Learned estimates of DFT results for real and hypothetical materials (not calculations).

Calculations on orthorhombic intermetallic La2PdZn3 (Pmm2, No. 25) with ML-r²SCAN yield an unscreened plasma frequency of 3.83 eV. With ML-r2SCAN+rVV10 with HSE06 band edges, we obtain for the Zn(0001)–CaF2(111) interface an n-type SBH of 3.68 eV. With ML-r²SCAN, we obtain for the (311) surface of K2WS4 (Fd-3m) a surface formation energy of 0.22 J/m2. With ML-r2SCAN+rVV10, we obtain for rhombohedral B4SeSO4 (R-3c, No. 167) a ΔHf of -1.75 eV per atom. With an ML model of a dielectric-dependent hybrid+SOC, we obtain for LaScO3/Ba0.5Sr0.5Hf0.25Sn0.75O3 on LaLuO3(001) (remark: this method failed a lab check) a conduction-band offset (second layer minus the first layer) of -1.94 eV. With ML-RPBE, we obtain for the (112) surface of tetragonal intermetallic AuMgPt2 (P4/mmm, No. 123) a CH3 adsorption energy using the revised PBE functional of Hammer, Hansen and Nørskov of 0.85 eV. With ML-r²SCAN, we obtain for Sr3Pt4Sn4 (Immm) a shear modulus μ of 23.5 GPa. With ML-r2SCAN+rVV10, we obtain for a dilute Mo impurity in hexagonal C (P6_3/mmc, No. 194) a ΔH_sol (elemental solute reference) of 4.74 eV. Calculations on N on O's site in Sb2OS2 (P-1) with ML-HSE (remark: further charges may be stable) yield a (+1/0) level relative to the valence band maximum of 0.33 eV. With ML-r²SCAN, we obtain for tetragonal Be2SnSiN4 (I-42m, No. 121) (at T = 300 K) an isotopically pure lattice thermal conductivity of 47 W/m·K. Calculations on cubic H20Br2N5Cl3 (P-43m, No. 215) with ML-r²SCAN yield a r2SCAN electronic dielectric constant of 2.65. With ML-HSE, we obtain for tetragonal calcium yttrium chromium oxide (CaYCr2O5) (P4/m, No. 83) an average electron effective mass of 1.17 m_0. Calculations on W5Si3/Si(111), with Al segregation with ML-r2SCAN with HSE06 band edges (remark: this method failed a lab check) yield an n-type SBH of 0.53 eV. With ML-r2SCAN with HSE06's shift, we obtain for glassy SiSrON (31.7 at.% Si, 14.2 at.% Sr, 7 at.% O and 47 at.% N) (remark: a learned potential made the glass; this method failed a lab check) a predicted Tauc-plot optical bandgap of 4.08 eV. With ML-r²SCAN, we obtain for Ba4Ca4Mg4SbP7 (P3m1) a static dielectric constant κ of 16.8. Calculations on N incorporated on the P sublattice in orthorhombic SiP (Cmc2_1, No. 36) with ML-r2SCAN+rVV10 with HSE06 band edges (remark: further charges may be stable) yield a (0/-1) level relative to the valence band maximum of 1.73 eV. Calculations on rhombohedral Mg2OF2 (R-3m, No. 166) with ML-r2SCAN+rVV10 yield a predicted band-gap energy of 5.45 eV. Calculations on S vacancy in Tl2ZnSnS4 (I-42m) (in the growth that favours it most) with ML-r2SCAN+rVV10 with HSE06 band edges (remark: further charges may be stable) yield a defect formation energy E^f for a mid-gap Fermi level of 0.94 eV. Calculations on trigonal Lu2O2V (P-3m1, No. 164) with ML-HSE yield a predicted band-gap energy of 0.19 eV. Calculations on a neutral Ca vacancy defect in cubic intermetallic Li2Ca (Fd-3m, No. 227) (calcium-rich environment) with ML-r²SCAN yield a defect formation enthalpy ΔHf of 1.23 eV. Calculations on a cubic HoTe(100)/tetragonal Ga2Te5(101) stack with ML-r2SCAN+rVV10 (remark: this method failed a lab check) yield an interface separation energy of 1.04 J/m2. With ML-r²SCAN, we obtain for cubic sodium barium aluminum oxide (NaBa2AlO4) (P2_13, No. 198) a hole effective mass of 7.6 m_0. With ML-r2SCAN+D3, we obtain for glassy Se-Ga (22 at.% Ga, balance Se) (remark: a learned potential made the glass) a ΔEf of -0.24 eV per atom. With ML-r2SCAN, quasi-harmonic to first order, we obtain for cubic intermetallic ScRh2In (Fm-3m, No. 225) a mean linear thermal expansion coefficient at 300 K from r2SCAN of 9.8 ppm/°C. With ML-r2SCAN+rVV10 with HSE06 band edges, we obtain for cubic LiBr(100) contacted by cubic ZrB12(100) (remark: this method failed a lab check) an n-type SBH of 2.96 eV. With ML-r2SCAN+rVV10 with HSE06 band edges, we obtain for hexagonal BaAgSb(10-10) covered by rhombohedral PrAlO3(01-12) (remark: 4f levels left out) a valence-band offset (film minus the substrate) of -3.34 eV. Calculations on the (Ta_Y + Y_Ta) defect complex in hexagonal lanthanum yttrium tantalum nitride (La3Y6Ta3N5) (P-6m2, No. 187) (charge: 0) with ML-r²SCAN yield a defect formation energy E_form of a closely spaced antisite pair of 2.18 eV. With ML-r2SCAN+rVV10, we obtain for bilayer ScNi2Te3 (remark: this method failed a lab check) a separation work of 0.376 J/m2. With ML-r²SCAN, we obtain for the (Al_Pd + Pd_Al) defect complex in orthorhombic intermetallic AlPd2 (Pnma, No. 62) (charge: 0) a defect formation energy E_form of a closely spaced antisite pair of 1.58 eV. Calculations on monoclinic C4H12Cl4S2Zr (Cc, No. 9) with ML-r2SCAN+rVV10 yield a hole effective mass of 9.5 m_0. Calculations on amorphous Sb28Ge39P6Se27 with ML-r2SCAN+rVV10 (remark: a learned potential made the glass) yield an E-modulus of 37.6 GPa. With ML-r²SCAN, we obtain for the (11-1) surface of monoclinic yttrium tin niobium oxide (Y8SnNb3O21) (C2, No. 5) a surface formation energy of 1.10 J/m2.